Within ML-r2SCAN+U and HSE06, monoclinic Mg15O18V2 (space group C2) is found to have a static εr of 10.
Within ML-DFT-r2SCAN, Ge(TeS3)2 (space group P21/c) is found to have a static εr of 11.
Within ML-DFT-r2SCAN, triclinic AgLu2O8Sr3Y (space group P-1) is found to have a static εr of 19.
Within ML-r2SCAN+rVV10 and HSE06, monoclinic Ga2In17Mn3S8Se24 (space group P21/m) is found to have a static εr of 14.